Estimated by a model fitted to DFT

monoclinic HfO<sub>2</sub> (P2<sub>1</sub>/c, #14), Ca substituting for Hf paired with Li substituting for Hf by ML-estimated HSE (remark: shallow levels aren't counted) => (-3/-5) level relative to the valence band maximum 2.53 eV
Al1 N1, Sc substituting for Al paired with Y substituting for Al by estimated HSE (remark: shallow levels aren't counted) => acceptor ionization energy (0/-1) 5.48 eV
bixbyite In2O3 (Ia-3), Mo on In's site next to S on O's site by ML-predicted HSE => pair binding energy ((Mo<sub>In</sub>–S<sub>O</sub>)<sup>•••••</sup> from Mo<sub>In</sub><sup>•••</sup> + S<sub>O</sub><sup>••</sup>, positive = bound) -1.63 eV
hexagonal N4 Si3 (P6<sub>3</sub>/m, #176), interstitial vanadium diffusion, β-phase, charge state +3 by ML-predicted r²SCAN => migration barrier 0.63 eV
La2O3 (P-3m1), Ta migration by the vacancy mechanism, hexagonal, on La's site, paired with a vacancy of La, charge -3 by ML-r²SCAN => migration barrier 1.92 eV
α-quartz SiO<sub>2</sub> (P3<sub>2</sub>21, #154), Si-site vacancy paired with interstitial Cu by surrogate HSE (remark: shallow levels aren't counted) => (-1/-2) level relative to the valence band maximum 5.02 eV
β-Ga<sub>2</sub>O<sub>3</sub>, C substituting for O paired with an O interstitial by ML-HSE => pair binding energy ((C<sub>O</sub>–O<sub>i</sub>)<sup>••</sup> from C<sub>O</sub><sup>••</sup> + O<sub>i</sub><sup>×</sup>, positive = bound) 3.58 eV
cubic C1 Si1 (F-43m, #216), V<sub>Si</sub>-mediated F<sub>Si</sub> diffusion, 3C, charge state -2 by surrogate r²SCAN => migration barrier 5.37 eV